Machine-learning estimates, not calculations

| Crystal | Space group | Case | Functional | Remark | Result |
|---|---|---|---|---|---|
| sinoite (disilicon dinitride oxide) | - | complex of a silicon-site vacancy and a silicon-on-nitrogen antisite defect | ML-estimated hybrid DFT (HSE06) | shallow levels aren't counted | charge-state transition level (-1/+1) referenced to the VBM 2.84 eV |
| cubic diamond (carbon) | - | complex of an interstitial lithium atom and substitutional antimony | ML-predicted hybrid DFT (HSE06) | shallow levels aren't counted | charge-state transition level (0/+1) referenced to the VBM 2.94 eV |
| corundum aluminum oxide | - | gold interstitial migration, +2 charge state | ML-estimated hybrid DFT (HSE06) | - | migration barrier 1.93 eV |
| rutile TiO2 | P42/mnm | Al on Ti's site next to interstitial Li | ML-estimated hybrid DFT (HSE06) | shallow levels aren't counted | charge-state transition level (0/+1) referenced to the VBM 0.35 eV |
| 4H-silicon carbide | - | complex of an interstitial vanadium atom and an aluminum-for-silicon substitution | ML-hybrid DFT (HSE06) | shallow levels aren't counted | charge-state transition level (-1/0) referenced to the VBM 2.84 eV |
| CuAu-I ordered InGaAs2 | P-4m2 | Be on Ga's site next to Ti on In's site, an ordered alloy | estimated hybrid DFT (HSE06) | - | Eb for (Be_{Ga}–Ti_{In})⁰ formed from Be_{Ga}⁻¹ + Ti_{In}⁺¹ (positive = bound) 0.23 eV |
| h-boron nitride | P6₃/mmc | complex of an interstitial hydrogen atom and a tungsten-for-boron substitution | ML-hybrid DFT (HSE06) | - | Eb for Fermi level at the valence band maximum (positive = bound) -1.25 eV |
| GaN (gallium nitride) | - | complex of a sodium-for-gallium substitution and a boron-for-gallium substitution | surrogate hybrid DFT (HSE06) | - | Eb for (B_{Ga}–Na_{Ga})⁻² formed from B_{Ga}⁰ + Na_{Ga}⁻² (positive = bound) 0.4 eV |